Estimates for ideal, clean interfaces

crystal  theory  remark  work of separation (WoS) [J m⁻²]
Co$_2$MnGe(100) grown on orthorhombic BaTiO$_3$(100)  ML-r2SCAN+rVV10  this method failed a lab check: work of separation  2.79